Estimates for ideal, clean interfaces

- fluorite-type NiSi2 (111)/orthorhombic MgGeN2 (100): estimated r2SCAN+rVV10 (remark: this method failed a lab check: work of separation) work of separation 2.24 J/m²
- cubic NaBr (100)/monoclinic Ba2ZnO3 (001): estimated r2SCAN+rVV10 work of separation 0.48 J/m²
- B2 TiRe (111)/monoclinic YNbO4 (010): estimated r2SCAN+rVV10 (remark: this method failed a lab check: work of separation) work of separation 1.59 J/m²
- P-3m1 Ni2In3(10-10) on Fddd TiGe2(010): estimated r2SCAN+rVV10 work of separation 2.38 J/m²
- P42/mnm CrO2(110) on C2/m Ga2O3(100): estimated r2SCAN+rVV10 (remark: this method failed a lab check: work of separation) work of separation 0.65 J/m²
- tetragonal MnIr (110)/cubic Ir (100): estimated r2SCAN+rVV10 work of separation 5.64 J/m²
- B20 PdGa (110)/cubic SrHg (111): estimated r2SCAN+rVV10 work of separation 1.92 J/m²
- orthorhombic ZrPtGe (001)/tetragonal Nb3B2 (100): estimated r2SCAN+rVV10 work of separation 3.62 J/m²
- cubic TiN (100)/monoclinic Ni3Sn4 (100): estimated r2SCAN+rVV10 work of separation 2.14 J/m²
- bcc Cr (111)/cubic TiC (100): estimated r2SCAN+rVV10 work of separation 3.09 J/m²
- B2 TiRe (100)/hexagonal Mo2GaC (0001): estimated r2SCAN+rVV10 work of separation 5.93 J/m²
- orthorhombic YSi (111)/trigonal SrMg2Sb2 (10-11): estimated r2SCAN+rVV10 (remark: this method failed a lab check: work of separation) work of separation 0.97 J/m²
- bcc W (110)/cubic HfB12 (110): estimated r2SCAN+rVV10 work of separation 5.65 J/m²
- Td-WTe2 (001)/pyrite-type PtAs2 (110): estimated r2SCAN+rVV10 (remark: this method failed a lab check: work of separation) work of separation 0.49 J/m²
- Pnma Cr3C(011) on Pm-3m NdHg(110): estimated r2SCAN+rVV10 work of separation 3.19 J/m²
- Na(110) on NiSi(011) (MnP structure): estimated r2SCAN+rVV10 (remark: this method has passed no lab check, and failed one on pairs that react) work of separation 1.61 J/m²
- CuAu (101) on top of CaTiO3 (100) (orthorhombic perovskite type): estimated r2SCAN+rVV10 (remark: this method failed a lab check: a work of adhesion's change between two substrates) work of separation 0.72 J/m²
- I4/m Nb5Se4(110) on Pm-3m TaIr3(100): estimated r2SCAN+rVV10 work of separation 2.69 J/m²
- δ-NbN (100)/tetragonal Ba3TiS5 (001): estimated r2SCAN+rVV10 (remark: this method failed a lab check: work of separation) work of separation 0.9 J/m²
- δ-NbN (100)/cubic LaS (100): estimated r2SCAN+rVV10 work of separation 1.11 J/m²
- Ni (001) on top of VN (110) (rock salt type): estimated r2SCAN+rVV10 (remark: this method has passed no lab check, and failed one on pairs that react) work of separation 4.34 J/m²
- P4/mmm PdHg(101) on I4/mmm Ba2PbO4(112): estimated r2SCAN+rVV10 (remark: this method failed a lab check: work of separation) work of separation 0.85 J/m²
- Pm-3m ScPt3(111) on Pnna SnWO4(010): estimated r2SCAN+rVV10 (remark: this method failed a lab check: work of separation) work of separation 1.64 J/m²
- tetragonal Ta2Ni (110)/fcc Rh (100): estimated r2SCAN+rVV10 work of separation 6.22 J/m²